Im-3m K(100) on P63/mmc BN(0001)
functional: ML-r2SCAN+rVV10 with HSE06 band edges
remark: this method failed a lab check
E_c − E_F at the interface: 0.55 eV

K₆Te₂FCl in Cmmm
functional: ML-HSE06
predicted electronic band gap: 2.95 eV

Tl₄Ga₂Ge₄Pb₂O₂₁ in P-3m1
functional: ML-r2SCAN+U
modulus of rigidity (G): 66 GPa

Ca₂B₈RuAu in Cmmm, (010) face
functional: ML-r²SCAN
work function Φ: 3.57 eV

Ge in I41/amd, dilute Ga solute
functional: ML-r²SCAN
enthalpy of dissolution of the solute from its elemental form: 0.08 eV

ML WSi₂N₄/copper(110) interface
functional: ML-r2SCAN+rVV10
unrelaxed work of separation W_sep: 0.51 J/m2

Hf₃InN (hafnium indium nitride) in Cmcm, V_N[0] center, μ_N at the N-rich limit
functional: ML-r²SCAN
defect formation energy: 4.58 eV

Co₂Al₉(001) (P2₁/c) grown on indium phosphide (110) (F-43m)
functional: ML-r2SCAN+rVV10
remark: this method failed a lab check
work per unit area to separate the interface into two free surfaces: 1.60 J/m2

Li₂MgNpSe₄ (lithium magnesium neptunium selenide) in P2/m, Hᵢ center
functional: an ML model of the study of a defect (r2SCAN, against HSE06's band edges)
remark: further charges may be stable
defect formation energy (DFE) with E_F at the center of the band gap, under defect-favoring growth conditions: 1.52 eV

Te₂Se in P6₃mc, Cl_Se center
functional: ML-r2SCAN+rVV10 with HSE06 band edges
remark: further charges may be stable
(+1/0) level relative to the valence band maximum: 0.79 eV

CuInGeTe₄ in I-4, temperature: 300
functional: ML-r2SCAN+rVV10
average lattice thermal conductivity κ_L at 300 K without isotope scattering (Boltzmann transport equation, r2SCAN): 3.8 W/mK

ordered FeZn₀.₅Mg₁.₅ in P-4m2
functional: ML-r²SCAN
B_0: 69 GPa